Crystal	Symmetry	Theory	μ0M [T]
Gd2AlHf3N3	P3	ML-r2SCAN	0.190
ScCo2Pd6	C2/m	ML-r2SCAN	0.434